tetragonal As1 Ce1 Co3 (space group No. 99); ML-DFT-r2SCAN; formation energy per atom: -0.39 eV per atom
amorphous C12B22N40H26 at 2.396 g/cm³; ML-r²SCAN+rVV10 (remark: a learned potential made the glass); formation energy per atom: -0.59 eV per atom
a-HfO₂ with a Mn₃Pt overlayer; ML-DFT-r2SCAN (remark: a learned potential made the glass); unrelaxed Wad: 2.38 J m-2
tetragonal Bi₂O₂Se(101) with an orthorhombic SrZnO₂(001) overlayer; ML-r²SCAN+rVV10 with HSE06 band edges; valence band offset (SrZnO₂ relative to Bi₂O₂Se): -1.35 eV
monoclinic Al7 Ga9 O24 (space group No. 6), at a temperature of 300 K; ML-DFT-r2SCAN; lattice thermal conductivity κl in the absence of isotopic disorder: 15.5 W/mK
a-SiGeYOxNy (Si:Ge:Y = 46:27:27, O:N = 95:5); ML-r²SCAN+rVV10 (remark: a learned potential made the glass); formation energy per atom: -2.76 eV per atom
a-Hf₀.₅Zr₀.₄₂Si₀.₀₈O₂; ML-r²SCAN+rVV10 (remark: a learned potential made the glass); mass per unit volume: 7.26 g/cm^3
tetragonal Ba1 Ir1 Li1 O6 Sr1 (space group No. 129), V_O⁰ center, O-rich; ML-DFT-r2SCAN; energy of formation: 0.38 eV
K7NbO6 (space group R3); ML-r²SCANh; formation energy per atom: -1.83 eV per atom
HgCuF8 (space group P-1); ML-HSE06+D3; estimated bandgap energy: 2.06 eV
β-Ga₂O₃/β-AlGaO₃ heterojunction, pseudomorphic on β-In₀.₅Ga₁.₅O₃(001); an ML model of a dielectric-dependent hybrid+SOC (remark: this method failed a lab check); conduction band offset (β-AlGaO₃ relative to β-Ga₂O₃): 0.82 eV
Ta2VZn3GaRu3 (space group C2/m); ML-DFT-r2SCAN; modulus of rigidity: 82 GPa
NiAl(110) on Si-ended La2SiO5(010) (X1 oxyorthosilicate structure); ML-r²SCAN+rVV10 with HSE06 band edges; n-type Schottky barrier height: 2.05 eV
InAs0.1875P0.8125/In0.5Al0.375Ga0.125As on In0.46Al0.54As(001); ML-HSE06+SOC (remark: this method failed a lab check); valence band offset (InAs₀.₁₈₇₅P₀.₈₁₂₅ relative to In₀.₅Al₀.₃₇₅Ga₀.₁₂₅As): -0.11 eV
tetragonal YSi₂(001)/tetragonal Cu₂CdSiTe₄(001) interface; ML-r²SCAN+rVV10 with HSE06 band edges (remark: this method failed a lab check); n-type Schottky barrier height: 0.56 eV
Sc2O3 (space group Ia-3), O vacancy; ML-r²SCAN with HSE06 band edges (remark: further charges may be stable); (0/−1) acceptor level above the valence band: 5.34 eV
Be on amorphous HfSiO4 with 4.5 O/nm² between them; ML-DFT-r2SCAN (remark: a learned potential made the glass; this method failed a lab check); effective work function (EWF): 3.87 eV
rhombohedral Al3 Mg2 S8 Ti1(0001) surface (space group No. 166); ML-DFT-r2SCAN; γ_surf: 0.69 J m-2
a-ZrO₂ with a LuTa overlayer; ML-DFT-r2SCAN (remark: a learned potential made the glass; this method failed a lab check); effective work function (EWF): 3.58 eV
Mg5B2P2O13 (space group I-42d); ML-DFT-HSE06; estimated bandgap energy: 7.11 eV
Zr7GePt14 (space group C222); ML-r²SCAN, quasi-harmonic to first order; mean linear thermal expansion coefficient at 300 K from r2SCAN: 8.5 10⁻⁶/K
monoclinic Al8 As9 B1 Ga7 P9 Zn2 (space group No. 10), Gaᵢ center; ML-DFT-HSE06 (remark: further charges may be stable); (+1/0) donor level above the valence band: 1.37 eV
SrCrAs4WO15 (space group Pm); ML-r²SCAN+U; effective hole mass: 11.2 m_e
tetragonal Ir1 Pt2 (space group No. 129); ML-r²SCAN+rVV10; formation energy per atom: 0.04 eV per atom
amorphous Al57B43 oxide; ML-r²SCAN with HSE06's shift (remark: a learned potential made the glass; this method failed a lab check); estimated Eg (Tauc): 6.53 eV
a-SiYZrOxNy (Si:Y:Zr = 58:28:14, O:N = 77:23); ML-r²SCAN with HSE06's shift (remark: a learned potential made the glass; this method failed a lab check); estimated Eg (Tauc): 4.36 eV
P41212 SiO2(100) on Fm-3m Mg2Sn(111); ML-r²SCAN+rVV10 with HSE06 band edges; valence band offset (SiO₂ relative to Mg₂Sn): -5.07 eV
Y3RaO (space group Pm-3m); ML-DFT-r2SCAN; K0: 44.1 GPa
tetragonal tin (space group No. 141), isolated Fe impurity; ML-DFT-r2SCAN; solution energy referenced to the solute's elemental chemical potential: 1.41 eV
MnAl3BiPd2 (space group I4/mcm); ML-DFT-r2SCAN; modulus of rigidity: 35.0 GPa
rhombohedral Br6 H2 Pu1 Rb2 Sc2 (space group No. 166); ML-DFT-HSE06; estimated bandgap energy: 0.09 eV
film of TiN(001) on delafossite-type PtCoO₂(011̄2); ML-r²SCAN+rVV10 (remark: this method failed a lab check); W_sep: 2.16 J m-2